compound, space group, method, electrical resistivity times electron mean free path (ρ·λ) for transport along the best axis [×10⁻¹⁶ Ω m²]
Mg3Pd2Cu, "Cmmm, orthorhombic", ML-r2SCAN, 9
Ba3In2Ga8CuPt4, "Cm, monoclinic", ML-r2SCAN, 14
Zr12Cu10NiIr, "Cmmm, orthorhombic", ML-r2SCAN, 15
Zr6In5Ge, "Cmmm, orthorhombic", ML-r2SCAN, 13
Rh6PtSn, "C2/m, monoclinic", ML-r2SCAN, 9
Hf3TaTi2As2, P3m1, ML-r2SCAN, 19
La3CIn2, "Fddd, orthorhombic", ML-r2SCAN, 27
HoAu2As2, "P2_1/m, monoclinic", ML-r2SCAN, 20
PbRhPdAs2, "I-4m2, tetragonal", ML-r2SCAN, 15
LuTa2MnGeB4, Immm, ML-r2SCAN, 21
La2ZrIn, "P4/mmm, tetragonal", ML-r2SCAN, 15
VNi2SbB, "P4/mmm, tetragonal", ML-r2SCAN, 16
Ba3Ag2As4, "C2/m, monoclinic", ML-r2SCAN+rVV10, 83
BaMgS, "P3m1, trigonal", ML-r2SCAN+rVV10, 53
LiReWO6, "P2_1/c, monoclinic", ML-r2SCAN, 31
SnBiS, "P4/nmm, tetragonal", ML-r2SCAN+rVV10, 13
AsIn6, P4/mmm, ML-r2SCAN, 11
Ni4P3, "C2/m, monoclinic", ML-r2SCAN, 11
SrY5Ti4Te13, "I-4, tetragonal", ML-r2SCAN+rVV10, 98
HfRh6Ga6, "Immm, orthorhombic", ML-r2SCAN, 8
Sr5C4S, "Cm, monoclinic", ML-r2SCAN+rVV10, 34
BaNiBe2, "Cmcm, orthorhombic", ML-r2SCAN, 12
SrRhCuIn, "R3m, rhombohedral", ML-r2SCAN, 11
CaPd2Al5, "Immm, orthorhombic", ML-r2SCAN, 13